Calculated results with some random noise added

## 4H-SiC, interstitial H atom next to a single B atom replacing Si
approximate HSE06 results
stabilization energy of the pair in B_Si(-1) + H_i(+1) → B_Si–H_i(0): 2.41 eV